Machine-learning estimates, not calculations

film of CsCl-type TiRe (111) on trigonal Ge₂Sb₂Te₅ (0001)
functional: surrogate r2SCAN+rVV10
remark: this method failed a lab check: work of separation
work of separation: 2.71 J/m^2

Co (0001) deposited on Sc-terminated aluminium diboride-structured ScB₂ (112̄1)
functional: surrogate r2SCAN+rVV10
remark: this method has passed no lab check, and failed one on pairs that react
work of separation: 2.76 J/m^2

film of tetragonal CoGa₃ (111) on cubic PbSe (111)
functional: surrogate r2SCAN+rVV10
remark: this method failed a lab check: work of separation
work of separation: 0.93 J/m^2

film of tetragonal FeNi (001) on tetragonal SnF₄ (001)
functional: surrogate r2SCAN+rVV10
remark: this method failed a lab check: work of separation
work of separation: 1.73 J/m^2

film of monoclinic Nb₆C₅ (110) on full-Heusler Co₂MnSn (111)
functional: surrogate r2SCAN+rVV10
work of separation: 4.44 J/m^2

Fe(110) on Pd2Si(0001) (Fe2P structure)
functional: surrogate r2SCAN+rVV10
remark: this method has passed no lab check, and failed one on pairs that react
work of separation: 3.45 J/m^2

film of cubic Mg₂Sn (111) on trigonal Nd₂O₂Se (0001)
functional: surrogate r2SCAN+rVV10
work of separation: 0.93 J/m^2

film of cubic HfC (100) on β-TeO₃ (112̄0)
functional: surrogate r2SCAN+rVV10
remark: this method failed a lab check: work of separation
work of separation: 3.46 J/m^2

film of cubic ZnS (110) on rhombohedral BaSnF₆ (112̄0)
functional: surrogate r2SCAN+rVV10
work of separation: 0.26 J/m^2

film of tetragonal Mo₂N (100) on cubic FeCo (110)
functional: surrogate r2SCAN+rVV10
work of separation: 3.88 J/m^2

film of cubic ScPt₃ (100) on cubic InSb (100)
functional: surrogate r2SCAN+rVV10
remark: this method failed a lab check: work of separation
work of separation: 2.78 J/m^2

Pm-3m PdCu3(111) on P63/mmc Ti2AlC(0001)
functional: surrogate r2SCAN+rVV10
work of separation: 4.38 J/m^2

Ga (010) deposited on Ta-terminated 211 MAX-structured Ta₂AlC (0001)
functional: surrogate r2SCAN+rVV10
remark: this method has passed no lab check, and failed one on pairs that react
work of separation: 3.82 J/m^2

film of tetragonal Ta₂Ni (101) on body-centered cubic Li (110)
functional: surrogate r2SCAN+rVV10
work of separation: 2.22 J/m^2

Pnma Cr3C2(001) on P4/mmm FeNi(100)
functional: surrogate r2SCAN+rVV10
work of separation: 4.87 J/m^2

Fm-3m MnS(100) on Fm-3m Ar(110)
functional: surrogate r2SCAN+rVV10
work of separation: 0.16 J/m^2

Fm-3m LaSe(100) on I4/mcm Hf2Si(001)
functional: surrogate r2SCAN+rVV10
work of separation: 1.78 J/m^2

film of cubic Nb₃Pt (110) on trigonal HfTe₂ (0001)
functional: surrogate r2SCAN+rVV10
work of separation: 1.67 J/m^2

film of cubic YPd₃ (100) on NaCl-type NaI (100)
functional: surrogate r2SCAN+rVV10
remark: this method failed a lab check: work of separation
work of separation: 0.81 J/m^2

film of orthorhombic BaAg₂ (011) on cubic PrB₆ (111)
functional: surrogate r2SCAN+rVV10
work of separation: 1.07 J/m^2

Pm-3m VRh3(100) on Pm-3m LaPd3(100)
functional: surrogate r2SCAN+rVV10
work of separation: 4.45 J/m^2

film of orthorhombic PtSi (100) on cubic antiperovskite K₃OI (100)
functional: surrogate r2SCAN+rVV10
remark: this method failed a lab check: work of separation
work of separation: 2.17 J/m^2

film of orthorhombic BaPd (111) on cubic Si (111)
functional: surrogate r2SCAN+rVV10
remark: this method failed a lab check: work of separation
work of separation: 2.17 J/m^2

film of L12-ordered CuAu₃ (100) on orthorhombic In₄Se₃ (010)
functional: surrogate r2SCAN+rVV10
remark: this method failed a lab check: work of separation
work of separation: 0.92 J/m^2

film of orthorhombic Pd₃B (010) on CaF2-type NiSi₂ (111)
functional: surrogate r2SCAN+rVV10
work of separation: 3.07 J/m^2

film of SiO₂ (001) [I4̄2d] on rhombohedral BaSiF₆ (101̄0)
functional: surrogate r2SCAN+rVV10
work of separation: 1.35 J/m^2

film of hexagonal Nb₂GaC (0001) on orthorhombic ScGe (111)
functional: surrogate r2SCAN+rVV10
work of separation: 3.64 J/m^2

Pb (111) deposited on antifluorite-structured Li₂O (110)
functional: surrogate r2SCAN+rVV10
remark: this method failed a lab check: a work of adhesion's change between two substrates
work of separation: 0.51 J/m^2

film of C11b TaNi₂ (001) on face-centered cubic Th (110)
functional: surrogate r2SCAN+rVV10
work of separation: 3.53 J/m^2

film of cubic BaMoO₃ (100) on tetragonal GeO₂ (100)
functional: surrogate r2SCAN+rVV10
remark: this method failed a lab check: work of separation
work of separation: 1.59 J/m^2

film of orthorhombic Ca₃VN₃ (010) on β-TeO₃ (0001)
functional: surrogate r2SCAN+rVV10
work of separation: 3.78 J/m^2

film of cubic FeSi (110) on cubic SiGe (110)
functional: surrogate r2SCAN+rVV10
work of separation: 2.95 J/m^2